Rough figures, taken from calculations and perturbed at random

Formula & Symmetry & Case & Theory & Remark & Migration energy barrier along the [0 0 1] direction [eV] \\
\hline
HfO$_2$ (hafnia) & No. 29 & zirconium hopping between interstitial positions, polar orthorhombic, charge state +4 & approximate hybrid DFT (HSE06) & r2SCAN's barrier changed by +0.48 eV from the smaller supercell to the larger, so it may not be converged in the cell's size & 2.7 \\